ML-r2SCAN+rVV10 with HSE06 band edges gives monolayer MoS2 on ZrC(100) (remark: this method failed a lab check) a Schottky barrier height for electrons of 0.17 eV.
ML-r2SCAN+rVV10 with HSE06 band edges gives a TiN (110) contact to ML MoSe2 (remark: this method failed a lab check) a Schottky barrier height for electrons of 0.42 eV.
ML-r2SCAN+rVV10 with HSE06 band edges gives a graphite contact to ML MoTe2 (remark: this method failed a lab check) a Schottky barrier height for electrons of 0.85 eV.
ML-r2SCAN+rVV10 with HSE06 band edges predicts that a Sn (101) contact to ML Bi2Te3 (remark: this method failed a lab check) has a Schottky barrier height for electrons of -0.65 eV.
ML-r2SCAN+rVV10 with HSE06 band edges predicts that a TaSe2 contact to ML GaTe (remark: this method failed a lab check) has a Schottky barrier height for electrons of 1.66 eV.
ML-r2SCAN+rVV10 with HSE06 band edges gives a Ru (11-20) contact to ML HfS2 (remark: this method failed a lab check) a Schottky barrier height for electrons of 0.63 eV.
ML-r2SCAN+rVV10 with HSE06 band edges gives a Td-WTe2 contact to ML WSSe (Se side down) (remark: this method failed a lab check) a Schottky barrier height for electrons of 1.26 eV.
ML-r2SCAN+rVV10 with HSE06 band edges gives a Cu (111) contact to ML MoSe2 (remark: this method failed a lab check) a Schottky barrier height for electrons of 0.60 eV.